# A fitted model's guesses for known or invented materials

* As(0001) contact to ML GeS: ML-r2SCAN+rVV10 with HSE06 band edges (remark: this method failed a lab check) φ$_{Bn}$ 1.28 eV
* Cu$_{3}$Au(111) contact to ML BiOI: ML-r2SCAN+rVV10 with HSE06 band edges (remark: this method failed a lab check) φ$_{Bn}$ -0.45 eV
* monolayer PtSe2 on TiN(100): ML-r2SCAN+rVV10 with HSE06 band edges (remark: this method failed a lab check) φ$_{Bn}$ 0.49 eV
* Td-MoTe$_{2}$ contact to ML SnS: ML-r2SCAN+rVV10 with HSE06 band edges (remark: this method failed a lab check) φ$_{Bn}$ 1.62 eV
* IrTe$_{2}$ contact to ML MoS$_{2}$: ML-r2SCAN+rVV10 with HSE06 band edges (remark: this method failed a lab check) φ$_{Bn}$ 0.79 eV
* RuO$_{2}$(110) contact to ML α-In$_{2}$Se$_{3}$ (tetrahedral In down): ML-r2SCAN+rVV10 with HSE06 band edges (remark: this method failed a lab check) φ$_{Bn}$ 0.96 eV
* TiTe$_{2}$ contact to ML TiS$_{3}$: ML-r2SCAN+rVV10 with HSE06 band edges (remark: this method failed a lab check) φ$_{Bn}$ 0.41 eV
* Pt(111) contact to ML BiOCl: ML-r2SCAN+rVV10 with HSE06 band edges (remark: this method failed a lab check) φ$_{Bn}$ 0.49 eV
* Mg(10$\bar{1}$0) contact to ML ZrS$_{3}$: ML-r2SCAN+rVV10 with HSE06 band edges (remark: this method failed a lab check) φ$_{Bn}$ 0.05 eV
* monolayer ZrSe2 on Ir(110): ML-r2SCAN+rVV10 with HSE06 band edges (remark: this method failed a lab check) φ$_{Bn}$ 0.48 eV
* VS$_{2}$ contact to ML ZrS$_{2}$: ML-r2SCAN+rVV10 with HSE06 band edges (remark: this method failed a lab check) φ$_{Bn}$ 0.59 eV
* monolayer HfSe2 on Al(111): ML-r2SCAN+rVV10 with HSE06 band edges (remark: this method failed a lab check) φ$_{Bn}$ 0.21 eV
* NiSi$_{2}$(111) contact to ML TiS$_{3}$: ML-r2SCAN+rVV10 with HSE06 band edges (remark: this method failed a lab check) φ$_{Bn}$ 0.21 eV
* Ru(0001) contact to ML phosphorene: ML-r2SCAN+rVV10 with HSE06 band edges (remark: this method failed a lab check) φ$_{Bn}$ 0.51 eV
* TiSe$_{2}$ contact to ML PtTe$_{2}$: ML-r2SCAN+rVV10 with HSE06 band edges (remark: this method failed a lab check) φ$_{Bn}$ 0.98 eV
* Ta(110) contact to ML PdSe$_{2}$: ML-r2SCAN+rVV10 with HSE06 band edges (remark: this method failed a lab check) φ$_{Bn}$ 1.17 eV